Formula; Symmetry; Functional; Spectral extent of optical hyperbolicity [eV]
Zr10W; C2/m; ML-r²SCAN; 0.00